| compound | symmetry | theory | predicted Eg (with SOC) [eV] |
|---|---|---|---|
| SrPb₂O₂Br₂ | C2/m, No. 12 | ML-r²SCAN+rVV10 | 2.67 |
| Na3Co4AgBi4O20 | P21/c | ML-HSE | 1.24 |
| Sr₄Ga₂Sn₂Ru₃Pb₂ | P6₃/m, No. 176 | ML-GW (G₀W₀@r²SCAN) | 0.61 |
| Ba2IPtO6 | I4/m | ML-r²SCAN | 0.02 |
| HfTa₆C₃Se₆ | C2/m, No. 12 | ML-r²SCAN | 0.00 |
| Ge2PdY2O8 | P-1 | ML-r²SCAN | 1.85 |
| LaZnAg2Pd2F13 | C2/m | ML-HSE | 1.89 |
| Ba₂FeGaO₅ | Imma, No. 74 | ML-HSE | 3.55 |
| MnPt4Si3 | I4/mmm | ML-r²SCAN | 0.00 |
| Li₆AsCl₃ | P2₁/c, No. 14 | ML-HSE | 2.80 |
| La12Ni4Pt3Au | Pmmn | ML-r²SCAN | 0.00 |
| Lu₆WO₁₂ | R3̄, No. 148 | ML-GW (G₀W₀@r²SCAN) | 4.72 |
| Sr₃Al₂Bi₃Mo₄P₇S₈ | P3, No. 143 | ML-HSE | 0.81 |
| SrPd₃Au₂ | P6/mmm, No. 191 | ML-r²SCAN | 0.00 |
| CaIrPdGa₂ | P4/nmm, No. 129 | ML-r²SCAN | 0.00 |
| KBeAlAs2 | I-4m2 | ML-HSE | 1.77 |